Neural-network predictions for real and hypothetical materials (not simulated directly)

With ML-r²SCAN, quasi-harmonic to first order, we obtain for orthorhombic BaYAlO4 (P2_12_12_1) a direction-averaged linear expansion coefficient α_L(300 K) computed with the r2SCAN functional of 10 ppm/°C.
With ML-r²SCAN, quasi-harmonic to first order, we obtain for tetragonal Fe3Pd4Cu (I4/mmm) a direction-averaged linear expansion coefficient α_L(300 K) computed with the r2SCAN functional of 13 ppm/°C.
With ML-r2SCAN meta-GGA, we obtain for Co2Hf2NbN5 (P2/m) an average linear thermal expansion coefficient at 300 K of 7 ppm/°C.
Calculations on tetragonal MnPd (P4/mmm) with ML-r2SCAN meta-GGA yield an average linear thermal expansion coefficient at 300 K of 13 ppm/°C.
Calculations on BaSrTi2O6 (R-3c) with ML-r2SCAN meta-GGA yield an average linear thermal expansion coefficient at 300 K of 12 ppm/°C.
With ML-r²SCAN, quasi-harmonic to first order, we obtain for trigonal Mg5Zr4PRu (P3m1) a direction-averaged linear expansion coefficient α_L(300 K) computed with the r2SCAN functional of 12 ppm/°C.
With ML-r2SCAN meta-GGA, we obtain for monoclinic mercury thiochromite (HgCr2S4) (C2) an average linear thermal expansion coefficient at 300 K of 9 ppm/°C.
With ML-r²SCAN, quasi-harmonic to first order, we obtain for tetragonal ScAg2Ge (I4/mmm) a direction-averaged linear expansion coefficient α_L(300 K) computed with the r2SCAN functional of 18 ppm/°C.
Calculations on tetragonal Fe6Zn2C (P4/mmm) with ML-r2SCAN meta-GGA yield an average linear thermal expansion coefficient at 300 K of 12 ppm/°C.
Calculations on orthorhombic Ba2CdTe3 (Pnma) with ML-r²SCAN+rVV10, quasi-harmonic to first order yield a direction-averaged linear expansion coefficient α_L(300 K) computed with the r2SCAN functional of 16 ppm/°C.
With ML-r2SCAN meta-GGA, we obtain for trigonal Ti3B16O6N16 (P-3) an average linear thermal expansion coefficient at 300 K of 5 ppm/°C.
With ML-r2SCAN meta-GGA, we obtain for tetragonal Fe6SnGe (P4/mmm) an average linear thermal expansion coefficient at 300 K of 14 ppm/°C.